Formula; Space group; System; Theory; Remark; Result
HgTeO2F2; Cmcm; -; ML-r²SCAN; -; electronic contribution to the dielectric constant 3.66
CsSnF4; P-3c1; -; ML-r²SCAN; -; average electron effective mass 0.94 m_e
junction between Ba0.5Pb0.5HfO3 and BaSnO3, strained to SrTiO3 (001); -; -; an ML model of a dielectric-dependent hybrid+SOC; this method failed a lab check; CBO (second layer relative to the first layer) -1.43 eV
TiSi2 (010) [Cmcm] on top of KF (100) [Fm-3m]; -; -; ML-r2SCAN+rVV10 with HSE06 band edges; this method failed a lab check; n-SBH 1.30 eV
In8Mg2RaS15; #139; In-on-Ra antisite (In_Ra), under the most favorable growth conditions for the defect; ML-r2SCAN with HSE06 band edges; further charges may be stable; formation energy with the Fermi level at midgap 0.80 eV
GaAlH2I4Br4; #2; -; ML-r2SCAN+rVV10; -; heat of formation -0.64 eV atom⁻¹
SrAg2SiS4; #82; -; ML-r²SCAN; -; average electron effective mass 0.267 m_e
BeZn3Ge6SbP7; C2; Sb vacancy; ML-HSE; further charges may be stable; (+/0) defect level above the top of the valence band 0.27 eV
CoMgAs2O7; #14; -; ML-r2SCAN+U; without LO-TO splitting; highest phonon wavenumber at q = 0 (without LO–TO splitting) 946 cm^-1
SnZn6Sc2Ge3O14; #38; Zn self-interstitial (Zn_i), under the most favorable growth conditions for the defect; ML-r2SCAN with HSE06 band edges; further charges may be stable; formation energy with the Fermi level at midgap 2.24 eV
MgB4O7 (magnesium tetraborate); #63; -; ML-r2SCAN+U and HSE06; -; static dielectric constant κ 7.4
Br in Ag at 500 K; -; -; ML-r²SCAN; -; free energy of solute segregation to grain boundaries -0.55 eV